These calculated values have been blurred a little, so none is exact.

The approximate r²SCAN+rVV10 with HSE06 band edges number for the conduction offset (film less substrate) of 4H SiC (11-20) grown on hexagonal ZnO (10-10) is about 1.9 eV.
At the approximate HSE level, the metastable transition level above valence band (+3/+2) for a C_O-Sr_Hf pair in m-hafnium(IV) oxide is about 1.90 eV.
When a Ba_Hf-Ca_Hf pair in m-hafnium(IV) oxide (remark: the host may rearrange around Ba_Hf–Ca_Hf(0); the host may rearrange around Ba_Hf–Ca_Hf(-2)) is treated with approximate HSE, the transition level below conduction band (0/-2) is about 4.2 eV.
When Vac_Ru-mediated Mn_Ru diffusion in elemental ruthenium (P63/mmc, hcp) is treated with approximate r²SCAN, the solute-vacancy binding energy (positive if they attract) is about 0.11 eV.
Evaluating the segregation energy (from the interior of Ge) for Mg in place of Ge or Si at the interface of Ge on Si0.25Ge0.75(001) (1.59×10¹⁴ per cm²) (remark: the alloy is an ordered stand-in) with approximate r²SCAN gives about 0.06 eV.
Q: What is the approximate r²SCAN+rVV10 work of separation for hexagonal YSi2 (10-10) deposited on cubic GaP (110) (remark: this method failed a lab check: work of separation)? A: 0.47 J/m².
This section concerns Vac_Mg-mediated Zn_Mg diffusion in magnesium monoxide (Fm-3m, rock-salt, q = -2) (remark: 1 of the search's elastic bands or relaxations gave no result, which could hide a lower path), whose top of the highest hop in which the guest moves in approximate r²SCAN is 1.09 eV.
Q: What is the approximate PBE0 transition level above valence band (-1/-3) for Ge on Zr's site next to La on Zr's site in monoclinic ZrO2 (P21/c)? A: about 4.41 eV.
